{"formula": "OsInHf2Tb2O11", "sg": "P21, no. 4", "xc": "ML-DFT-r2SCAN", "energy of formation [eV per atom]": -3.0}
{"formula": "junction between InAs and Ga0.5625In0.4375Sb on a (001) GaSb substrate", "xc": "ML-HSE06 + spin-orbit coupling", "remark": "this method failed a lab check", "electron barrier from the first layer into the second [eV]": 0.8}
{"formula": "Hg4Cd2Tl3I3F12", "sg": "Pnma, no. 62", "xc": "ML-DFT-HSE06", "predicted band gap [eV]": 2.9}
{"formula": "Bi2BaB4O10", "sg": "P21/c, no. 14", "case": "Sb_Bi, in the growth that favours it most", "xc": "ML-r²SCAN with HSE06 band edges", "remark": "further charges may be stable", "formation energy with Fermi level in mid gap [eV]": 0.8}
{"formula": "MnCo3Al3", "sg": "R-3m", "xc": "ML-DFT-r2SCAN", "mean linear thermal expansion at 300 K [ppm/K]": 11}
{"formula": "CaTe3H6N3F17", "sg": "Imma, no. 74", "xc": "ML-DFT-r2SCAN", "hole mass [m_e]": 7}
{"formula": "Fd-3m Si(110)/C2/m Zn2V2O7(110) junction, fit 2", "xc": "ML-r²SCAN+rVV10 with HSE06 band edges", "valence offset (film less substrate) [eV]": 2.6}
{"formula": "RbTlSnTeS2", "sg": "Pnma", "xc": "ML-DFT-r2SCAN", "mean electron mass [electron masses]": 0.7}
{"formula": "amorphous Fe93K7 oxide", "xc": "ML-DFT-r2SCAN", "remark": "a learned potential made the glass", "static dielectric constant": 14}
{"formula": "LiFeAlTe4 (lithium iron aluminum telluride)", "sg": "C2/m, no. 12", "case": "(111) face", "xc": "ML-DFT-PBEsol", "work function [eV]": 5.0}
{"formula": "intermetallic Hf6Cr3Fe6Ni17", "sg": "P-43m, no. 215", "xc": "ML-DFT-r2SCAN", "plasma frequency [eV]": 2.1}
{"formula": "DyNi(SO4)(OH)3", "sg": "Pnma", "xc": "ML-r²SCAN+U and HSE06", "static permittivity": 8}
{"formula": "Sc4Ir3As (scandium iridium arsenide)", "sg": "P4/mmm, no. 123", "xc": "ML-DFT-r2SCAN", "shear modulus [GPa]": 56}
{"formula": "C14H16N6O2", "sg": "Cc, no. 9", "case": "at 300 K", "xc": "ML-DFT-r2SCAN", "isotopically pure lattice thermal conductivity [W/(m K)]": 1.5}
{"formula": "largely disordered MoTl on amorphous ZrO2", "xc": "ML-DFT-r2SCAN", "remark": "a learned potential made the glass; this method failed a lab check", "effective work function [eV]": 4.0}
{"formula": "glassy GeSiLaOx (Ge:Si:La = 79:11:10)", "xc": "ML-r²SCAN+rVV10", "remark": "a learned potential made the glass", "Young's modulus [GPa]": 54}
{"formula": "Fm-3m YB12(110) contact to I-42d CuBSe2(110)", "xc": "ML-r²SCAN+rVV10 with HSE06 band edges", "remark": "this method failed a lab check", "electron barrier [eV]": 1.6}
{"formula": "Ni3In7", "sg": "Im-3m", "xc": "ML-PBEsol + spin-orbit coupling", "resistivity at 300 K [μΩ cm]": 13}
{"formula": "a-Al2O3 with a LaV metal gate, with 4.5 interfacial O atoms per nm²", "xc": "ML-DFT-r2SCAN", "remark": "a learned potential made the glass", "unrelaxed work of separation [J/m²]": 2.8}
{"formula": "In4Br7 (indium bromide)", "sg": "R-3m, no. 166", "xc": "ML-r²SCAN and r²SCAN+rVV10", "static permittivity": 13}
{"formula": "intermetallic Mo2Ru3", "sg": "Immm, no. 71", "case": "Mo/Ru site exchange, charge: 0", "xc": "ML-DFT-r2SCAN", "energy to exchange two nearby atoms [eV]": 0.0}
{"formula": "glassy Hf0.69Si0.18B0.13Ox", "xc": "ML-DFT-r2SCAN", "remark": "a learned potential made the glass", "static dielectric constant": 13}
{"formula": "Gd5I6Cl9", "sg": "Immm, no. 71", "xc": "ML-r²SCAN+rVV10", "energy of formation [eV per atom]": -2.2}
{"formula": "CaAu2Si2 (calcium gold silicide)", "sg": "I4/mmm, no. 139", "case": "neutral V_Ca, Ca-rich", "xc": "ML-DFT-r2SCAN", "defect formation energy [eV]": 3.5}